# Machine-learning estimates for known or invented materials

compound & symmetry & method & remark & result \\
\hline
Y$_3$Mg$_4$Al$_5$Se$_8$S$_8$ & I4/mmm & an ML model of an optimally tuned hybrid with spin-orbit coupling & - & estimated energy band gap 2.8 eV \\
GaIn & P4/mmm & ML-r2SCAN & - & modulus of rigidity (G) 8 GPa \\
interface of Hg$_{0.3125}$Cd$_{0.6875}$S with GaSb, pseudomorphic on InAs(001) & - & ML-HSE06 + spin-orbit coupling & this method failed a lab check & VBO (Hg$_{0.3125}$Cd$_{0.6875}$S relative to GaSb) -1.5 eV \\
Be$_2$Pd$_2$Al$_3$In$_5$S$_{16}$ & P2 & ML-r2SCAN & - & K$_0$ 54 GPa \\